Surrogate-model predictions

| Compound | Space group | Case | Method | Result |
|---|---|---|---|---|
| wurtzite GaN | P63mc | P on N's site next to Zr on Ga's site | ML-predicted HSE | Eb (P_N^{×} + Zr_Ga^{•} → (P_N–Zr_Ga)^{•}, energy released on pairing) -0.21 eV |
| diamond-cubic germanium | Fd-3m, no. 227 | Cl–H complex (Cl_Ge–H_Ge) | ML-HSE | Eb (neutral pair from neutral constituents, energy released on pairing) 3.53 eV |
| wurtzite aluminium nitride | P6_3mc, no. 186 | B–Cl complex (B_Al–Cl_N) | ML-HSE | Eb (B_Al^{×} + Cl_N^{••} → (B_Al–Cl_N)^{••}, energy released on pairing) 1.22 eV |
| HfZrO4 (hafnium zirconate) | Pc, no. 7 | Be–vacancy complex (Be_Hf–Vac_Hf), modeled as an ordered alloy | estimated HSE | Eb (Be_Hf^{×} + Vac_Hf^{×} → (Be_Hf–Vac_Hf)^{×}, energy released on pairing) 1.78 eV |
| monoclinic zirconium oxide | P2_1/c, no. 14 | As–Si complex (As_Zr–Si_Zr) | estimated HSE | Eb (As_Zr^{•} + Si_Zr^{•} → (As_Zr–Si_Zr)^{••}, energy released on pairing) 0.54 eV |
| zinc-blende SiGe | F-43m | C on Ge's site next to interstitial K, an ordered alloy | estimated HSE | Eb (C_Ge^{×} + K_i^{•} + 2 e⁻ → (C_Ge–K_i)′, energy released on pairing) 0.15 eV |
| beta-gallia | C2/m, no. 12 | As–Be complex (As_Ga–Be_Ga) | estimated HSE | Eb (Fermi energy at the conduction band edge, energy released on pairing) 0.14 eV |
| theta-aluminium oxide | - | Ga–K complex (Ga_Al–K_i) | ML-estimated HSE | Eb (Ga_Al^{×} + K_i^{•} → (Ga_Al–K_i)^{•}, energy released on pairing) 0.06 eV |